Predictions of a model fitted to DFT for real and hypothetical materials (not simulated directly).

According to ML-r2SCAN, V dissolved in Pd at 400 K has a free energy of segregation to grain boundaries of -0.11 eV. At the ML-r2SCAN level, C dissolved in Pt at 750 K shows a free energy of segregation to grain boundaries of -0.32 eV. According to ML-r2SCAN, Mg in Mo at 750 K has a free energy of segregation to grain boundaries of -0.50 eV. At the ML-r2SCAN level, I dissolved in Rh at 450 K shows a free energy of segregation to grain boundaries of -1.35 eV. According to ML-r2SCAN, Cl dissolved in Ag at 700 K has a free energy of segregation to grain boundaries of -0.48 eV. At the ML-r2SCAN level, the Si impurity in HCP Co at T = 550 K shows a free energy of segregation to grain boundaries of -0.26 eV. According to ML-r2SCAN, Ca dissolved in Cu at 700 K has a free energy of segregation to grain boundaries of -1.35 eV. According to ML-r2SCAN, B dissolved in Rh at 400 K has a free energy of segregation to grain boundaries of -1.22 eV.